Rough figures, taken from calculations and perturbed at random.

The table lists the approximate PBE0 double acceptor level (-/2-) above E$_{v}$ for the complex formed by a Ge substitutional on Si and a Mg substitutional on Si in β-Si$_{3}$N$_{4}$ (remark: Ge_Si–Mg_Si(-2) is lower with its parts further apart) as 1.84 eV.
Approximate HSE puts the impurity segregation energy (interface minus bulk In$_{0.5}$Al$_{0.5}$As) for substitutional Sb on the As or P site at the In$_{0.5}$Al$_{0.5}$As/InP(001) heterointerface (1.43×10¹⁴ per cm²) at 0.0 eV.
Here the impurity segregation energy (interface minus bulk Al$_{0.25}$Ga$_{0.75}$As) for substitutional In on the Al or Ga site at the Al$_{0.25}$Ga$_{0.75}$As/GaAs(001) heterointerface (1.56×10¹⁴ per cm²) is given by approximate r²SCAN as -0.1 eV.
Within the approximate r²SCAN+rVV10 with HSE06 band edges approximation, the band offset CBM(Ca(OH)$_{2}$) − CBM(PtTeS) for 1L-Ca(OH)$_{2}$/1L-PtTeS (remark: unreliable, as it has next to no gap) takes the value 4.2 eV.
Within the approximate HSE approximation, the donor level (+/0) above E$_{v}$ for a vacancy of O next to a vacancy of O in cubic Sc2O3 (Ia-3) takes the value about 5.13 eV.
Approximate r²SCAN shift in band alignment of Al$_{0.25}$Ga$_{0.75}$N with respect to GaN for H as an interstitial at the interface of Al0.25Ga0.75N on GaN(0001) (2.85×10¹⁴ per cm²): about -0.09 eV.
For the phosphorus impurity replacing the silicon atom at site 1 (surrounded by 4 Si) in atomic layer 3 of sample 3 of an amorphous Ti$_{0.62}$(Si,Ge)0.38 contact to Si$_{0.5}$Ge$_{0.5}$, the approximate r²SCAN (VASP, relaxed) E$_{seg}$ relative to the bulk is -0.56 eV.
Approximate HSE puts the band offset VBM(Al$_{0.5}$Ga$_{0.5}$As) − VBM(GaAs) for the interface of Al$_{0.5}$Ga$_{0.5}$As grown on (001) GaAs at -0.3 eV.
Q: What is the approximate r²SCAN+rVV10 unrelaxed W$_{sep}$ for monolayer MoSe2 on Re(10-10)? A: 1.3 J m⁻².
The predicted E$_{m}$ (3D) for migration of the Sb interstitial in garnet Y$_{3}$Al$_{5}$O$_{12}$ (q=-1) (remark: In r2SCAN a form with the displaced host atom further from the guest, or the host further rearranged, lies up to 0.4 eV below the lowest compact form; The lowest form's or the saddle's largest moves, in the smaller cell and then in HSE06, add up to over 0.8 Å, so HSE06's value is less sure), using approximate r²SCAN, is 0.50 eV.
If you need the rigid work of separation for the crystalline HfWN$_{2}$/amorphous HfO$_{2}$ interface, interfacial oxygen 4.5 nm⁻² (remark: a learned potential made the glass), approximate r²SCAN gives 4.9 J m⁻².
The table lists the approximate PBE0 complex binding energy (positive if bound) for Ti$_{Al}$ (q = 0) + Y$_{Al}$ (q = 0) → (Ti$_{Al}$–Y$_{Al}$) (q = 0) for the complex formed by a Ti substitutional on Al and an Y substitutional on Al in 2H-AlN as about -0.04 eV.
We consider migration of the Zr interstitial in β-Si$_{3}$N$_{4}$ (q=+2, unpaired electrons: 2), for which the approximate HSE migration energy along [0 0 1] is about 0.59 eV.
When a film of Cr$_{3}$Si on SiGe(100) is treated with approximate r²SCAN with HSE06 band edges, the Schottky barrier Φ$_{n}$ is about 0.37 eV.
For the highest saddle-point energy for solute jumps for diffusion of Y-site Ca via Y vacancies in rhombohedral YOF (q=-4) (remark: The guest and the vacancy have formal charges of one sign, so they may repel, and be kept together only by the definition), the approximate HSE value is 2.6 eV.
The entry for substitutional Si on the Ga or In site at the In$_{0.25}$Ga$_{0.75}$As/GaAs(001) heterointerface (1.56×10¹⁴ per cm²) records the approximate HSE impurity segregation energy (interface minus bulk In$_{0.25}$Ga$_{0.75}$As) as about 0.05 eV.
